Estimated by a model fitted to DFT

According to ML-estimated r²SCAN+rVV10, the cubic HfRu(100)/orthorhombic AgCu<sub>2</sub>PS<sub>4</sub>(110) interface (remark: this method failed a lab check: work of separation) has an interfacial work of separation of 2.9 J/m².

At the ML-estimated r²SCAN+rVV10 level, the trigonal SrMg<sub>2</sub>N<sub>2</sub>(10-11)/chalcopyrite CuAlTe<sub>2</sub>(110) interface shows an interfacial work of separation of 0.9 J/m².

At the ML-estimated r²SCAN+rVV10 level, the trigonal Ti<sub>2</sub>O(10-10)/bcc Mo(110) interface shows an interfacial work of separation of 5.1 J/m².

According to ML-estimated r²SCAN+rVV10, the orthorhombic ScGe(010)/anti-ThCr2Si2-type La<sub>2</sub>BiO<sub>2</sub>(103) interface has an interfacial work of separation of 1.3 J/m².

According to ML-estimated r²SCAN+rVV10, I4/mmm ZrAl3(101) on Cmcm ZrGe2(021) has an interfacial work of separation of 2.7 J/m².

According to ML-estimated r²SCAN+rVV10, the cubic PbS(100)/cubic BaSnO<sub>3</sub>(110) interface has an interfacial work of separation of 0.9 J/m².

At the ML-estimated r²SCAN+rVV10 level, the cubic YH<sub>2</sub>(110)/L10 MnPt(110) interface shows an interfacial work of separation of 2.4 J/m².

According to ML-estimated r²SCAN+rVV10, the WC-type ZrTe(11-20)/tetragonal Sn(100) interface has an interfacial work of separation of 1.2 J/m².

At the ML-estimated r²SCAN+rVV10 level, the trigonal Ti<sub>3</sub>O(10-10)/cubic ZrMo<sub>2</sub>(111) interface shows an interfacial work of separation of 4.5 J/m².

According to ML-estimated r²SCAN+rVV10, the orthorhombic Cs<sub>2</sub>Se<sub>3</sub>(010)/cubic C(100) interface has an interfacial work of separation of 0.7 J/m².

According to ML-estimated r²SCAN+rVV10, the cubic Mo<sub>3</sub>Si(111)/orthorhombic W<sub>2</sub>C(101) interface has an interfacial work of separation of 5.3 J/m².

According to ML-estimated r²SCAN+rVV10, the wurtzite-stannite Cu<sub>2</sub>MgSiSe<sub>4</sub>(010)/β-FeSi<sub>2</sub>(110) interface has an interfacial work of separation of 1.1 J/m².

According to ML-estimated r²SCAN+rVV10, the tetragonal Y<sub>2</sub>BiO<sub>2</sub>(001)/cubic YIr<sub>2</sub>(110) interface has an interfacial work of separation of 2.9 J/m².

At the ML-estimated r²SCAN+rVV10 level, Pm-3m ScAl3(100) on Pnnm FeP2(010) (remark: this method failed a lab check: work of separation) shows an interfacial work of separation of 2.2 J/m².

According to ML-estimated r²SCAN+rVV10, the tetragonal AgGaS<sub>2</sub>(101)/trigonal MgO<sub>2</sub>H<sub>2</sub>(0001) interface has an interfacial work of separation of 0.3 J/m².

According to ML-estimated r²SCAN+rVV10, the spinel ZnAl<sub>2</sub>S<sub>4</sub>(100)/ferroelectric orthorhombic ZrO<sub>2</sub>(100) interface has an interfacial work of separation of 1 J/m².

At the ML-estimated r²SCAN+rVV10 level, the fcc Au(100)/orthorhombic GeAsSe(001) interface (remark: this method failed a lab check: work of separation) shows an interfacial work of separation of 0.7 J/m².

According to ML-estimated r²SCAN+rVV10, the tetragonal Bi<sub>2</sub>OS<sub>2</sub>(001)/cubic CaO(100) interface has an interfacial work of separation of 0.4 J/m².

According to ML-estimated r²SCAN+rVV10, the hexagonal Ta<sub>3</sub>AlC<sub>2</sub>(0001)/β-Ta<sub>2</sub>N(11-2-1) interface has an interfacial work of separation of 5.1 J/m².

According to ML-estimated r²SCAN+rVV10, Fm-3m VH2(110) on Fm-3m CrN(100) (remark: this method failed a lab check: work of separation) has an interfacial work of separation of 2.6 J/m².

At the ML-estimated r²SCAN+rVV10 level, the hexagonal Zr<sub>3</sub>Al<sub>3</sub>C<sub>5</sub>(0001)/hexagonal K<sub>3</sub>P(10-10) interface (remark: this method failed a lab check: work of separation) shows an interfacial work of separation of 0.5 J/m².

At the ML-estimated r²SCAN+rVV10 level, the orthorhombic KAuO<sub>2</sub>(011)/orthorhombic V<sub>2</sub>MoO<sub>8</sub>(010) interface shows an interfacial work of separation of 1 J/m².

At the ML-estimated r²SCAN+rVV10 level, Sr(111) on KTaO3(110) (cubic perovskite structure) (remark: this method failed a lab check: a work of adhesion's change between two substrates) shows an interfacial work of separation of 1.1 J/m².

According to ML-estimated r²SCAN+rVV10, Pbcn W2C(010) on Cmc21 Ge2ON2(010) (remark: this method failed a lab check: work of separation) has an interfacial work of separation of 3.6 J/m².